Machine-learning estimates, not calculations

Calculations on Mo2GaC(0001) [P63/mmc] grown on BaSb2O6(10-11) [P-31m] with ML-predicted r2SCAN+rVV10 (remark: this method failed a lab check: work of separation) yield a work of separation of 2.94 J/m².
Calculations on Sr3P4(110) [Fdd2] grown on AlP(110) [F-43m] with ML-predicted r2SCAN+rVV10 yield a work of separation of 0.88 J/m².
Calculations on YSi2(10-10) [P6/mmm] grown on AlO2H(100) [Pnma] with ML-predicted r2SCAN+rVV10 (remark: this method failed a lab check: work of separation) yield a work of separation of 0.31 J/m².
Calculations on I4/mmm Gd2BiO2(001) on P-4m2 AlInP2(112) [zincblende (110)] with ML-predicted r2SCAN+rVV10 (remark: this method failed a lab check: work of separation) yield a work of separation of 1.87 J/m².
With ML-predicted r2SCAN+rVV10, we obtain for Sn(100) [I41/amd] grown on ThRh3(110) [Pm-3m] a work of separation of 3.73 J/m².
With ML-predicted r2SCAN+rVV10, we obtain for CuAu(110) [P4/mmm] grown on TiGe2(010) [Fddd] a work of separation of 2.36 J/m².
With ML-predicted r2SCAN+rVV10, we obtain for P63/mcm Sc5Ge3(0001) on C2/m TaAs2(20-1) a work of separation of 2.55 J/m².
With ML-predicted r2SCAN+rVV10, we obtain for Na(110) on VC(001) (rock salt structure) (remark: this method has passed no lab check, and failed one on pairs that react) a work of separation of 1.13 J/m².
Calculations on Ni3B(001) [Pnma] grown on YGe(001) [Cmcm] with ML-predicted r2SCAN+rVV10 yield a work of separation of 3.46 J/m².
With ML-predicted r2SCAN+rVV10, we obtain for SrTiO3(110) [Pm-3m] grown on BaAu2O4(112) [I41/a] a work of separation of 1.68 J/m².
Calculations on Co2FeAl(110) [Fm-3m] grown on ZrMo2(110) [Fd-3m] with ML-predicted r2SCAN+rVV10 yield a work of separation of 4.17 J/m².
Calculations on WSi2(101) [I4/mmm] grown on PdHg(110) [P4/mmm] with ML-predicted r2SCAN+rVV10 yield a work of separation of 2.56 J/m².
With ML-predicted r2SCAN+rVV10, we obtain for P63/mmc Cr2AlC(0001) on Fm-3m Ir(110) a work of separation of 5.84 J/m².
Calculations on ThRh3(111) [Pm-3m] grown on NdS(100) [Fm-3m] with ML-predicted r2SCAN+rVV10 yield a work of separation of 2.18 J/m².
Calculations on Pr(0001) [P63/mmc] grown on Sr4As2O(001) [I4/mmm] with ML-predicted r2SCAN+rVV10 (remark: this method failed a lab check: work of separation) yield a work of separation of 0.95 J/m².
With ML-predicted r2SCAN+rVV10, we obtain for LaMg3(100) [Fm-3m] grown on ScRh3(110) [Pm-3m] a work of separation of 3.87 J/m².
With ML-predicted r2SCAN+rVV10, we obtain for Y4C5(110) [Pbam] grown on WC(10-11) [P-6m2] a work of separation of 3.1 J/m².
Calculations on Ti2O(01-11) [P-3m1] grown on YbIn(111) [Pm-3m] with ML-predicted r2SCAN+rVV10 yield a work of separation of 2.1 J/m².
With ML-predicted r2SCAN+rVV10, we obtain for Pd5B2(100) [C2/c] grown on NiGe(001) [Pnma] a work of separation of 3.07 J/m².
Calculations on Pt3Ge(112) [I4/mcm] grown on Ca(110) [Fm-3m] with ML-predicted r2SCAN+rVV10 yield a work of separation of 3.85 J/m².
With ML-predicted r2SCAN+rVV10, we obtain for SiSe2(010) [Ibam] grown on SnO(001) [P4/nmm] a work of separation of 0.19 J/m².
With ML-predicted r2SCAN+rVV10, we obtain for Fm-3m YN(100) on Pm-3m Ca3PN(100) a work of separation of 0.96 J/m².
With ML-predicted r2SCAN+rVV10, we obtain for Cmcm BaZnOS(011) on P63/mmc MnTe(0001) a work of separation of 0.68 J/m².
With ML-predicted r2SCAN+rVV10, we obtain for YIr2(100) [Fd-3m] grown on GdScO3(100) [Pnma] (remark: this method failed a lab check: work of separation) a work of separation of 2.04 J/m².